Neural-network predictions for materials that may not exist (not simulated directly):

Q: What does ML-r2SCAN give for cubic Sc-Au-Fe-Ir compound ScAuFeIr (F-43m)?
A: The C_abs/V of a small sphere in water (700–1350 nm) is 4.66 μm²/μm³.

Task: estimate the ML-r2SCAN result for CoRh5Ag4 (P4/mmm).
Answer: C_abs/V of a small sphere in water (700–1350 nm) 3.16 μm²/μm³

Q: What does ML-r2SCAN give for monoclinic Li3Au4N2 (lithium gold nitride) (C2/m)?
A: The C_abs/V of a small sphere in water (700–1350 nm) is 7.24 μm²/μm³.

Task: estimate the ML-r²SCAN+rVV10 result for monoclinic Ba7Ga2Ni3Sb11 (barium gallium nickel antimonide) (Cc).
Answer: C_abs/V of a small sphere in water (700–1350 nm) 5.94 μm²/μm³

Q: What does ML-r2SCAN give for Mg4Rh3Zn (I4/mmm)?
A: The C_abs/V of a small sphere in water (700–1350 nm) is 4.06 μm²/μm³.

Q: What does ML-r2SCAN give for orthorhombic Ca-Au-Sn compound Ca3Au4Sn4 (Immm)?
A: The C_abs/V of a small sphere in water (700–1350 nm) is 6.31 μm²/μm³.

Task: estimate the ML-r2SCAN result for monoclinic Ti-Ga-Cr compound Ti6Ga5Cr (C2/m).
Answer: C_abs/V of a small sphere in water (700–1350 nm) 4.67 μm²/μm³

Q: What does ML-r2SCAN give for monoclinic La-Ga compound La3Ga2 (C2/c)?
A: The C_abs/V of a small sphere in water (700–1350 nm) is 4.36 μm²/μm³.

Task: estimate the ML-r2SCAN result for tetragonal V-Ni-Cu compound VNi2Cu3 (P4/mmm).
Answer: C_abs/V of a small sphere in water (700–1350 nm) 3.65 μm²/μm³

Q: What does ML-r2SCAN give for triclinic Sn4Ag20Tl3Sc12Fr (P1)?
A: The C_abs/V of a small sphere in water (700–1350 nm) is 5.65 μm²/μm³.

Q: What does ML-r2SCAN give for monoclinic La-Mg-Zr-Sc compound La3MgZr5Sc6 (Pm)?
A: The C_abs/V of a small sphere in water (700–1350 nm) is 4.18 μm²/μm³.

Q: What does ML-r²SCAN+rVV10 give for Mg12Ag15Pt5 (Cmmm)?
A: The C_abs/V of a small sphere in water (700–1350 nm) is 2.15 μm²/μm³.

Task: estimate the ML-r2SCAN result for tetragonal Mg-Cu-In compound Mg3Cu4In (P4/mmm).
Answer: C_abs/V of a small sphere in water (700–1350 nm) 4.61 μm²/μm³

Task: estimate the ML-r²SCAN+rVV10 result for monoclinic RhAs (rhodium arsenide) (P21/m).
Answer: C_abs/V of a small sphere in water (700–1350 nm) 4.70 μm²/μm³

Q: What does ML-r2SCAN give for tetragonal Hf-V-Ga compound Hf2VGa2 (P4/mbm)?
A: The C_abs/V of a small sphere in water (700–1350 nm) is 4.86 μm²/μm³.

Task: estimate the ML-r2SCAN result for tetragonal Ti-Ga-Ag-Au compound Ti3Ga4Ag11Au3 (P4mm).
Answer: C_abs/V of a small sphere in water (700–1350 nm) 4.25 μm²/μm³